These notes report only estimates from a machine-learned model of what the named methods would give, not calculations or measurements. Some random noise has been added.

ML-predicted DFT-r2SCAN best-site segregation energy (interface minus semiconductor interior) for zinc occupying one Si site where TaRu meets SiGe(100) (remark: an idealized interface): -1.2 eV.
ML-predicted DFT-r2SCAN predicts the minimum segregation energy (interface minus semiconductor interior, at the most favourable site) for an extra molybdenum atom between lattice sites at an interface site in the Er/Si(110) stack (remark: an idealized interface) to be about -2.3 eV.
Note that the ML-predicted DFT-r2SCAN segregation energy per atom (most stable interface position minus a position inside the semiconductor) for the antimony-on-Si substitution located at the SiGe(100)/Sr5Si3 (relaxed from COD 8101453) boundary (remark: an idealized interface) is -1.9 eV.
Within ML-predicted DFT-r2SCAN, the bulk-to-interface segregation energy for the TiAl3/Si(100) heterointerface hosting a substitutional sulfur atom (remark: an idealized interface) comes to -2.08 eV.
Note on a single phosphorus atom replacing Si at the junction of ZrGe and Si(100) (remark: an idealized interface): dopant segregation energy with ML-predicted DFT-r2SCAN is -1.57 eV.
We consider a single platinum interstitial where Nb5Si3 meets Ge(100) (remark: an idealized interface), for which the ML-predicted DFT-r2SCAN segregation energy (negative when the best interface site is more stable than a site inside the semiconductor) is about -3.0 eV.
ML-predicted DFT-r2SCAN predicts the dopant segregation energy (best interface site relative to the semiconductor interior, negative if the interface is preferred) for an extra nitrogen atom between lattice sites in the interfacial region of a-Mg0.8Al0.2O1.1/Si(100) (remark: an idealized interface; a learned potential made the glass) to be -1.2 eV.
The predicted dopant segregation energy (positive if the dopant prefers the semiconductor interior to every interface site) for beryllium substituting for Si at the buried interface of Cd-covered Si(110) (remark: an idealized interface), using ML-predicted DFT-r2SCAN, is -1.11 eV.
We consider phosphorus substituting for Si at the interface of Ag3Sb on Si(111) (remark: an idealized interface), for which the ML-predicted DFT-r2SCAN segregation energy (energy change on moving the dopant from inside the semiconductor to its most stable interface site) is -1.04 eV.
ML-predicted DFT-r2SCAN interfacial segregation energy (energy at the preferred interface site, taking the semiconductor interior as zero) for an interface between Nb3Sn and Si(100) containing a single vanadium interstitial (remark: an idealized interface): -3.1 eV.
For the interface segregation energy of one manganese atom in an interstitial position sitting between the La5Si3 film and the Si(100) surface (remark: an idealized interface), ML-predicted DFT-r2SCAN yields -1.8 eV.
If you need the dopant segregation energy for the Ru_i defect at the interface that Si(110) forms with ZrW2 (remark: an idealized interface), ML-predicted DFT-r2SCAN gives -4.0 eV.
Property: solute segregation energy (energy with the dopant at its preferred interface site less that with it in the semiconductor); system: the Er3Si5/Si(110) interface with interstitial tungsten (remark: an idealized interface); ML-predicted DFT-r2SCAN value: -2.58 eV.
For reference, the ML-predicted DFT-r2SCAN dopant segregation energy (positive if the dopant prefers the semiconductor interior to every interface site) for bismuth at a site normally held by Si at the SrSi/SiGe(110) interface (remark: an idealized interface) is about -1.49 eV.
For the Ga_Si substitutional defect in the interfacial region of ZrIr2/Si(100) (remark: an idealized interface), the segregation energy (best interface site versus semiconductor bulk, negative values favour pile-up) at the ML-predicted DFT-r2SCAN level of theory is -1.1 eV.
